Learned estimates of DFT results (not simulated directly)

ZnAl₂S₄ (space group I4̄) / ML-r2SCAN+rVV10 / ε_s: 7
C₂₂H₃₆N₄O₈ (space group P1̄) / ML-hybrid DFT (HSE06) / E_form: -0.3 eV atom⁻¹